Surrogate-model predictions

When AlInMg5PtRhSc3 (space group Pm) is calculated with ML-DFT (r2SCAN), the reflectance (650 nm) is 58.3 %. When Y13Sc3In2Ru4Rh2 (space group P1) is calculated with ML-DFT (r2SCAN), the reflectance (650 nm) is 51.7 %. When the nickel telluride Ni2Te3 (space group R-3c) is calculated with ML-DFT (r2SCAN), the reflectance (650 nm) is 61.3 %. We ran ML-r2SCAN+rVV10 on CuTe2S (space group I4/mmm) and found that its reflectance (650 nm) is 82.5 %. We ran ML-DFT (r2SCAN) on HfVNSn (space group P63mc) and found that its reflectance (650 nm) is 55.4 %. When the Ti-Mo-Ni compound Ti2MoNi (space group Fm-3m) is calculated with ML-DFT (r2SCAN), the reflectance (650 nm) is 60.3 %. We ran ML-r2SCAN+rVV10 on ordered Ba2.5Sr0.5As2 (space group Immm) and found that its reflectance (650 nm) is 30.2 %. When Ag2Ca2CoHf2Mn (space group P4/mbm) is calculated with ML-DFT (r2SCAN), the reflectance (650 nm) is 53.4 %.